According to ML-HSE06 with spin-orbit coupling where it matters, averaged at 300 K, orthorhombic LaRb2Br5 [Pnma] (carriers: holes) has a ⟨m_h*⟩ (HSE06) of 4.4 mₑ.